{"compound": "rhombohedral CrGeTe3(0001) grown on cubic Ge(100)", "method": "ML-r²SCAN+rVV10 with HSE06 band edges", "valence offset (film less substrate) [eV]": -0.5}